Machine-learning estimates for real and hypothetical materials (not first-principles results)

crystal, theory, remark, hole barrier from the first layer into the second [eV]
"YScO3/PbTi0.5Hf0.5O3, pseudomorphic on SrTiO3(001)", an ML model of a dielectric-dependent hybrid + SOC, this method failed a lab check, -1.02
"KNbO3/YLu0.25In0.75O3, pseudomorphic on AgNb0.75Sb0.25O3(001)", an ML model of a dielectric-dependent hybrid + SOC, this method failed a lab check, -0.21
β-Al0.75In0.5Ga0.75O3/β-In0.5Ga1.5O3 on β-Al0.75Ga1.25O3(−201), an ML model of a dielectric-dependent hybrid + SOC, this method failed a lab check, -0.03
"PbSnO3/Ca0.5Ba0.5TiO3, pseudomorphic on KTaO3(001)", an ML model of a dielectric-dependent hybrid + SOC, this method failed a lab check, 0.32
"β-Al0.75In0.5Ga0.75O3/β-Ga1.75In0.25O3, pseudomorphic on β-Al0.75Ga1.25O3(001)", an ML model of a dielectric-dependent hybrid + SOC, this method failed a lab check, 0.12
"YInO3/KSb0.5Ta0.5O3, pseudomorphic on LaScO3(001)", an ML model of a dielectric-dependent hybrid + SOC, this method failed a lab check, 0.39
PbZr0.5Ti0.5O3/SrGeO3 on BaSnO3(001), an ML model of a dielectric-dependent hybrid + SOC, this method failed a lab check, 0.59
"BaGe0.25Ti0.75O3/Ca0.5Ba0.5ZrO3, pseudomorphic on NdScO3(001)", an ML model of a dielectric-dependent hybrid + SOC, this method failed a lab check, 0.71
"Bi0.5La0.5AlO3/CaTiO3, pseudomorphic on LaScO3(001)", an ML model of a dielectric-dependent hybrid + SOC, this method failed a lab check, 0.03
"AgTaO3/Y0.5La0.5ScO3, pseudomorphic on CaSnO3(001)", an ML model of a dielectric-dependent hybrid + SOC, this method failed a lab check, 0.68
"β-Al0.25In0.25Ga1.5O3/β-Ga1.75In0.25O3, pseudomorphic on β-Al0.5Ga1.5O3(010)", an ML model of a dielectric-dependent hybrid + SOC, this method failed a lab check, 0.05
KNbO3/Ba0.5Pb0.5SnO3 on SrZr0.75Hf0.25O3(001), an ML model of a dielectric-dependent hybrid + SOC, this method failed a lab check, 0.30
"β-Ga1.25Al0.75O3/β-Al0.5In0.25Ga1.25O3, pseudomorphic on β-Al0.25Ga1.75O3(010)", an ML model of a dielectric-dependent hybrid + SOC, this method failed a lab check, -0.09
"Bi0.5Y0.5ScO3/SrSn0.75Hf0.25O3, pseudomorphic on PbHfO3(001)", an ML model of a dielectric-dependent hybrid + SOC, this method failed a lab check, 1.35
"β-Ga1.75Al0.25O3/β-Ga2O3, pseudomorphic on β-Al1.25In0.25Ga0.5O3(010)", an ML model of a dielectric-dependent hybrid + SOC, this method failed a lab check, 0.03
"β-Ga1.75Al0.25O3/β-Al0.75In0.5Ga0.75O3, pseudomorphic on β-Al0.5Ga1.5O3(010)", an ML model of a dielectric-dependent hybrid + SOC, this method failed a lab check, -0.06